Surrogate-model predictions

formula & space group & system & method & result \\
\hline
4H-silicon carbide & - & arsenic-on-silicon substitution next to a manganese interstitial defect & estimated HSE06 & E$_b$ (energy cost of separating the pair) for (As$_{\mathrm{Si}}$-Mn$_{\mathrm{i}}$)$^{+}$ formed from As$_{\mathrm{Si}}^{+}$ + Mn$_{\mathrm{i}}^{0}$ 0.13 eV \\
gallium arsenide (GaAs) & - & carbon interstitial defect next to a copper interstitial defect & estimated HSE06 & E$_b$ (energy cost of separating the pair) for neutral defects 1.29 eV \\
beta-gallium oxide & C2/m & tungsten-on-gallium substitution next to a lithium interstitial defect & ML-estimated HSE06 & E$_b$ (energy cost of separating the pair) for (W$_{\mathrm{Ga}}$-Li$_{\mathrm{i}}$)$^{3+}$ formed from W$_{\mathrm{Ga}}^{2+}$ + Li$_{\mathrm{i}}^{+}$ -0.7 eV \\
ferroelectric orthorhombic hafnium oxide & - & scandium-on-hafnium substitution next to a tantalum-on-hafnium substitution & surrogate HSE06 & E$_b$ (energy cost of separating the pair) for (Sc$_{\mathrm{Hf}}$-Ta$_{\mathrm{Hf}}$)$^{6-}$ formed from Sc$_{\mathrm{Hf}}^{-}$ + Ta$_{\mathrm{Hf}}^{5-}$ -0.54 eV \\
silicon (Si) & - & substitutional antimony impurity next to a lithium interstitial defect & ML-estimated HSE06 & E$_b$ (energy cost of separating the pair) for E$_F$ at midgap -0.4 eV \\
wurtzite AlN & P63mc & Ga on Al's site next to interstitial Cr & ML-predicted HSE06 & E$_b$ (energy cost of separating the pair) for (Ga$_{\mathrm{Al}}$-Cr$_{\mathrm{i}}$)$^{0}$ formed from Ga$_{\mathrm{Al}}^{0}$ + Cr$_{\mathrm{i}}^{0}$ 0.19 eV \\
beta-silicon nitride & - & silver-on-silicon substitution next to a silicon antisite on the nitrogen site & ML-predicted HSE06 & E$_b$ (energy cost of separating the pair) for (Ag$_{\mathrm{Si}}$-Si$_{\mathrm{N}}$)$^{-}$ formed from Ag$_{\mathrm{Si}}^{2-}$ + Si$_{\mathrm{N}}^{+}$ 3.82 eV \\
c-boron nitride & - & carbon-on-boron substitution next to a magnesium-on-boron substitution & ML-estimated HSE06 & E$_b$ (energy cost of separating the pair) for E$_F$ at midgap 1.15 eV \\
A-lanthanum oxide & - & silicon-on-lanthanum substitution next to a tin-on-lanthanum substitution & estimated HSE06 & E$_b$ (energy cost of separating the pair) for (Si$_{\mathrm{La}}$-Sn$_{\mathrm{La}}$)$^{0}$ formed from Si$_{\mathrm{La}}^{+}$ + Sn$_{\mathrm{La}}^{-}$ 0.49 eV \\
anatase titanium dioxide & - & aluminum-on-titanium substitution next to a lutetium-on-titanium substitution & estimated HSE06 & E$_b$ (energy cost of separating the pair) for (Al$_{\mathrm{Ti}}$-Lu$_{\mathrm{Ti}}$)$^{+}$ formed from Al$_{\mathrm{Ti}}^{0}$ + Lu$_{\mathrm{Ti}}^{+}$ 0.69 eV \\
wurtzite GaN & P63mc & Ge on Ga's site next to Na on Ga's site & ML-HSE06 & E$_b$ (energy cost of separating the pair) for E$_F$ at midgap 1.02 eV \\
rutile GeO2 & P42/mnm & Sb on Ge's site next to interstitial vanadium (V, which isn't a vacancy) & ML-estimated HSE06 & E$_b$ (energy cost of separating the pair) for neutral defects 0.41 eV \\
monoclinic zirconia & - & tantalum-on-zirconium substitution next to a tantalum-on-zirconium substitution & ML-HSE06 & E$_b$ (energy cost of separating the pair) for (Ta$_{\mathrm{Zr}}$-Ta$_{\mathrm{Zr}}$)$^{+}$ formed from Ta$_{\mathrm{Zr}}^{0}$ + Ta$_{\mathrm{Zr}}^{+}$ 0.11 eV \\
germanium (Ge) & - & substitutional phosphorus impurity next to a nickel interstitial defect & ML-estimated HSE06 & E$_b$ (energy cost of separating the pair) for (P$_{\mathrm{Ge}}$-Ni$_{\mathrm{i}}$)$^{+}$ formed from P$_{\mathrm{Ge}}^{+}$ + Ni$_{\mathrm{i}}^{0}$ 0.02 eV \\
tungstenite (tungsten disulfide) & P6$_3$/mmc & zinc-on-tungsten substitution next to a sulfur self-interstitial & ML-estimated HSE06 & E$_b$ (energy cost of separating the pair) for neutral defects 0.94 eV \\
monoclinic IGZO (InGaZnO$_4$) & P2/m & strontium-on-gallium substitution next to a tungsten-on-zinc substitution, an ordered alloy & ML-predicted HSE06 & E$_b$ (energy cost of separating the pair) for E$_F$ at midgap 1.26 eV \\